Estimates, from a fitted model

Columns: ML-estimated volume per atom [Å³]; ML-estimated total thermal conductivity [W/(m K)]; ML-estimated Debye temperature θ_D [K]; ML-estimated melting point T_m [K]
Ag<sub>2</sub>KPH<sub>4</sub>F<sub>4</sub> (C2/c) 13.18 0.72 219 524
MgSe<sub>2</sub>Ti<sub>2</sub>O<sub>23</sub> 16.26 1.9 288 496
CoMoPSe5 21.7 4.3 205 1108
LaAl<sub>2</sub>BFe<sub>2</sub> 15.64 5.8 449 1549
Sr<sub>2</sub>P<sub>3</sub>S<sub>5</sub>O<sub>18</sub> 13.95 2.0 341 784
TcHo 20.7 19 211 1763
KSc8NbSe8 21.6 2.8 293 1820
Co<sub>0.7</sub>B<sub>0.3</sub>As<sub>3</sub>O<sub>9</sub> (I-43d) 12.89 3.8 392 1075
Ag<sub>5</sub>RbTe<sub>3</sub> 26.7 0.19 136 1039
CoBa<sub>4</sub>H<sub>8</sub>Cl<sub>2</sub>O<sub>2</sub> 16.48 1.4 242 1039
ScYbGeO<sub>5</sub> 12.68 3.9 461 2147
TmP<sub>3</sub>H<sub>6</sub>O<sub>9</sub> 11.29 1.8 339 635
PtAsO<sub>3</sub>F (P2<sub>1</sub>/c) 14.32 3.8 220 752
P<sub>2</sub>H<sub>10</sub>C<sub>4</sub>Br<sub>8</sub>O<sub>3</sub> 17.73 1.1 159 370
SiNb<sub>2</sub>O<sub>7</sub> 13.02 3.0 501 1594
CsDyO2 18.56 2.0 299 2013
Cs2BiCl5 (Pnma) 34.0 0.31 136 850
RuCs<sub>3</sub>I<sub>3</sub> 47.5 0.45 97.8 780
LuH<sub>2</sub>SNO<sub>7</sub> 11.53 1.4 309 763
SrCdSn (Pnma) 29.1 1.5 225 1219
CuFeS<sub>2</sub>O<sub>6</sub> 12.55 2.5 359 860
NaTeHOF<sub>4</sub> 13.77 0.8 246 571
Eu<sub>4</sub>TbB<sub>4</sub> 22.8 2.8 217 1390
SrH4Ge5N2O5 14.02 1.9 309 852